Task: estimate the ML-r²SCAN+rVV10 result for the interface between Ir(111) and Ni2Si(210) (Co2Si structure) (remark: this method failed a lab check).
Answer: W_sep 4.5 J/m2

Task: estimate the ML-r²SCAN+rVV10 result for CuAu(101) on TaSi2(0001) (C40 structure) (remark: this method failed a lab check).
Answer: W_sep 3.0 J/m2

Q: What does ML-r²SCAN+rVV10 give for the interface between Tl(0001) and CaO(001) (rock salt structure) (remark: this method failed a lab check)?
A: The W_sep is 0.5 J/m2.

Task: estimate the ML-r²SCAN+rVV10 result for the interface between Re(0001) and SrO-terminated SrTiO3(001) (cubic perovskite structure) (remark: this method failed a lab check).
Answer: W_sep 0.9 J/m2

Task: estimate the ML-r²SCAN+rVV10 result for the interface between Ni(001) and LiYF4(112) (scheelite structure) (remark: this method failed a lab check).
Answer: W_sep 0.7 J/m2

Q: What does ML-r²SCAN+rVV10 give for TiN(001) on ZrC(001) (rock salt structure) (remark: this method failed a lab check)?
A: The W_sep is 1.4 J/m2.

Task: estimate the ML-r²SCAN+rVV10 result for Al(001) on MoO2(100) (tugarinovite structure) (remark: this method failed a lab check).
Answer: W_sep 1.9 J/m2

Q: What does ML-r²SCAN+rVV10 give for the interface between Tl(0001) and LaInO3(100) (orthorhombic perovskite structure) (remark: this method failed a lab check)?
A: The W_sep is 0.7 J/m2.

Task: estimate the ML-r²SCAN+rVV10 result for the interface between W(110) and Ta2C(01−12) (anti-CdI2 structure) (remark: this method failed a lab check).
Answer: W_sep 4.4 J/m2

Task: estimate the ML-r²SCAN+rVV10 result for the interface between Sn(100) and VN(110) (rock salt structure) (remark: this method failed a lab check).
Answer: W_sep 1.8 J/m2

Task: estimate the ML-r²SCAN+rVV10 result for the interface between Au(001) and ThO2(110) (fluorite structure) (remark: this method failed a lab check).
Answer: W_sep 0.9 J/m2

Q: What does ML-r²SCAN+rVV10 give for the interface between Cu3Au(111) and Pd2Si(11−21) (Fe2P structure) (remark: this method failed a lab check)?
A: The W_sep is 2.8 J/m2.

Task: estimate the ML-r²SCAN+rVV10 result for the interface between Ni(111) and CaF2(110) (fluorite structure) (remark: this method failed a lab check).
Answer: W_sep 0.6 J/m2

Q: What does ML-r²SCAN+rVV10 give for the interface between Ag(001) and TiSi-terminated Ti5Si3(10−11) (Mn5Si3 structure) (remark: this method failed a lab check)?
A: The W_sep is 2.3 J/m2.

Q: What does ML-r²SCAN+rVV10 give for the interface between Pd(001) and HfN(001) (rock salt structure) (remark: this method failed a lab check)?
A: The W_sep is 4.1 J/m2.

Task: estimate the ML-r²SCAN+rVV10 result for the interface between Ni(111) and Ti-terminated Ti5Si3(0001) (Mn5Si3 structure) (remark: this method failed a lab check).
Answer: W_sep 4.2 J/m2

Task: estimate the ML-r²SCAN+rVV10 result for the interface between In(101) and HfC(001) (rock salt structure) (remark: this method failed a lab check).
Answer: W_sep 1.6 J/m2

Q: What does ML-r²SCAN+rVV10 give for Sn(100) on N-ended Ta2N(0001) (ε-Fe2N structure) (remark: this method failed a lab check)?
A: The W_sep is 0.9 J/m2.

Task: estimate the ML-r²SCAN+rVV10 result for the interface between Pd(111) and SnO2(110) (rutile structure) (remark: this method failed a lab check).
Answer: W_sep 1.6 J/m2

Q: What does ML-r²SCAN+rVV10 give for the interface between Au(001) and TiO2-terminated BaTiO3(001) (cubic perovskite structure) (remark: this method failed a lab check)?
A: The W_sep is 1.0 J/m2.

Task: estimate the ML-r²SCAN+rVV10 result for the interface between Pt(001) and La2SiO5(−101) (X1 oxyorthosilicate structure) (remark: this method failed a lab check).
Answer: W_sep 1.3 J/m2

Task: estimate the ML-r²SCAN+rVV10 result for Os(0001) on Al-ended V2AlC(0001) (211 MAX structure) (remark: this method failed a lab check).
Answer: W_sep 4.9 J/m2

Q: What does ML-r²SCAN+rVV10 give for the interface between CuPd(110) and Si3N4(0001) (α-silicon nitride structure) (remark: this method failed a lab check)?
A: The W_sep is 2.1 J/m2.

Task: estimate the ML-r²SCAN+rVV10 result for the interface between Zn(0001) and Nb2O5(110) (B-type pentoxide structure) (remark: this method failed a lab check).
Answer: W_sep 0.6 J/m2